These calculated values have been blurred a little, so none is exact.

Our approximate r²SCAN (VASP, relaxed) estimate of the segregation energy from the bulk for substitutional In on Si site 1 (2 Ge and 2 Si neighbours) in plane 3 of the a-Ti<sub>0.50</sub>(Si,Ge)0.50/Si<sub>0.5</sub>Ge<sub>0.5</sub> contact (wide sample 1) is -0.2 eV.
At the approximate r²SCAN with hybrid band edges level, the electron barrier for amorphous Ta<sub>0.8</sub>Si<sub>0.2</sub>O<sub>2.4</sub> on a GaN substrate (remark: a learned potential made the glass; this method failed a lab check: barrier for electrons) is about 1.4 eV.
System: the beryllium-arsenic pair (BeB–AsB) in cubic BAs (F-43m, #216); functional: approximate HSE06 hybrid DFT; binding energy (positive if they attract) (between neutral defects): about 2.04 eV.
Q: What is the approximate r2SCAN meta-GGA segregation energy (from the interior of In0.25Ga0.75As) for Te in place of As at the interface of In0.25Ga0.75As on GaAs(001) (1.56×10¹⁴ per cm²)? A: about 0.08 eV.
For a system consisting of In<sub>0.6875</sub>Ga<sub>0.3125</sub>As/In<sub>0.8125</sub>Ga<sub>0.1875</sub>As<sub>0.0625</sub>P<sub>0.9375</sub>, (001) orientation, at the in-plane lattice constant of InP, the approximate HSE06 + spin-orbit coupling electron barrier from the first layer into the second is 0.37 eV.
Evaluating the top of the highest hop in which the guest moves for diffusion of silicon-site germanium via silicon vacancies in SiC (F-43m, #216, 3C, -1 charge state, unpaired electrons: 3) (remark: If the spin changes on the way, to 1 unpaired electrons, the barrier in r2SCAN could be as low as 3.52 eV; If the spin changes on the way, to 1 unpaired electrons, the barrier in HSE06 could be as low as 3.47 eV) with approximate HSE06 hybrid DFT gives 4.0 eV.
